| crystal | theory | remark | work of adhesion (at most twice the metal's surface energy) [J/m²] |
|---|---|---|---|
| Al-terminated Ti$_{2}$AlC (0001) covered by Pt (001) | ML-r²SCAN+rVV10 | this method failed a lab check | 5.0 |
| YAlO$_{3}$ (100) covered by Sb (0001) | ML-r²SCAN+rVV10 | this method failed a lab check | 0.409 |
| Sn(100) on Bi2O3(010) (bismite structure) | ML-r²SCAN+rVV10 | this method failed a lab check | 0.50 |
| Sr-terminated SrMoO$_{3}$ (001) covered by Ir (001) | ML-r²SCAN+rVV10 | this method failed a lab check | 1.99 |